Estimates, from a fitted model

Columns: ML-estimated bandgap [eV]; ML-estimated Debye temperature θ_D [kelvin]
Na₂Si₂Hg₂.₉₄Zn₀.₀₆S₈, 2.86 196
SrZn(GeO3)2, 4.48 419
Ag₁.₉₅Na₀.₀₅SrGeS₄, 1.85 220
GaKS2, 3.65 249
CsInSn₂O₆, 3.26 388
Sr₂Hf₀.₂Ti₁.₈O₆, 3.25 503
Al₁.₈In₀.₂S₃, 3.50 398
Cs₆SeI₄, 3.92 116
In₀.₆₆Y₁.₃₄O₃, 4.27 452
Ag₂GeTeSe₂, 0.80 159
Cs(SbSe₂)₂, 1.39 146
Ba0.51Sr0.49MnO3, 2.15 435
Al₄CdSe₇ (#7), 3.20 247
Zr₀.₁₇Sn₀.₈₃O₂, 4.14 549
Cd₆Cs₂S₇, 2.51 192
Mg2Ge0.1Si0.9, 0.80 565
Cs₁.₇Rb₀.₃ZnSn₃Se₈, 2.07 152
In0.59Ga0.1As0.9P0.41, 0.88 247
Al₀.₈₁In₀.₁₉P, 2.41 453
B₂.₄Sc₀.₆S₄, 2.32 403
Pd0.5Ni0.5SiSe3, 1.08 204
CsY2K0.1Cu2.9Se5, 1.61 223
K₂TiCu₂Te₄, 1.21 175
NaMoO₃, 1.08 530
Li₀.₉₇Rb₀.₀₃EuH₃, 1.53 442
AgLaGeTe4, 0.72 163
RbCuHgGeSe₄, 1.39 178
In9Ga3Sb2S21, 2.25 233
Na3Y3Tl7I18Cl, 2.93 108
KPd₃O₄, 0.31 350
LiCuF₃, 3.69 419
BaCFNO, 4.98 276